At the ML-DFT (r2SCAN) level, the (110) surface of Cu2PdGa (space group F-43m) shows a workfunction of 4.80 eV.
At the ML-DFT (r2SCAN) level, cobalt lead nitride (Co3PbN) (space group #65) shows a ΔEf of 0.16 eV/atom.